These calculated values have been blurred a little, so none is exact

approximate r2SCAN predicts that O-site N with an adjacent O vacancy, q = +1 in α-Al2O3 has a rate-limiting migration barrier (in all three dimensions) of 2.9 eV.
approximate r2SCAN gives Bi on Si moving with a neighbouring V_Si carrying total charge -1 in SiC (3C, unpaired electrons: 2) (remark: The final single points moved r2SCAN's barrier by +0.19 eV, so it depends on the k-points, or on which electronic state a run finds; At the lowest form or the saddle a carrier is only weakly bound, and spreads over much of the supercell; In HSE06 the form with 0 unpaired electrons is 0.09 eV lower, and its own barrier is 4.93 eV) an energy barrier for diffusion (excluding formation) (in all three dimensions) of 4.56 eV.